Surrogate-model predictions

At the ML-estimated HSE06 level, the S_O–Sc_Si center in quartz (SiO2) (space group P3221, #154) (remark: shallow levels aren't counted) shows a (+3/+4) level relative to the valence band maximum of 0.11 eV.
At the ML-predicted HSE06 level, the N_O–Y_La center in rhombohedral perovskite LaAlO3 shows a binding energy Eb (positive means attraction) for N_O^-1 + Y_La^0 -> (N_O-Y_La)^-1 of 0.04 eV.